Estimates for ideal, clean interfaces

[ML-predicted r2SCAN+rVV10] Fm-3m Co(110) on Pnma InSbS3(001) (remark: this method failed a lab check: work of separation): W_sep = 2.4 J m-2
[ML-predicted r2SCAN+rVV10] interface between Cr(110) and RuO₂(100) (remark: this method has passed no lab check, and failed one on pairs that react): W_sep = 4.4 J m-2
[ML-predicted r2SCAN+rVV10] F-43m InP(111)B on R-3m Ca2PI(0001): W_sep = 0.3 J m-2
[ML-predicted r2SCAN+rVV10] Cmcm Hf3AlN(001) on R-3m RbNdS2(0001) (remark: this method failed a lab check: work of separation): W_sep = 0.3 J m-2
[ML-predicted r2SCAN+rVV10] FePt(101)/NdPt₂(110) junction: W_sep = 3.2 J m-2
[ML-predicted r2SCAN+rVV10] NbAu₂(112̄0)/TaN(101̄1) [P6̄m2] junction: W_sep = 4.3 J m-2
[ML-predicted r2SCAN+rVV10] Tl(0001) on LiCl(110) (rock salt structure) (remark: this method failed a lab check: a work of adhesion's change between two substrates): W_sep = 0.3 J m-2
[ML-predicted r2SCAN+rVV10] BP(110)/TeO₂(101) junction: W_sep = 1.1 J m-2